# Neural-network predictions for known or invented materials (not first-principles results)

Calculations on Fe dissolved in Mo at 700 K with ML-r2SCAN yield a free energy of segregation to grain boundaries of -0.6 eV.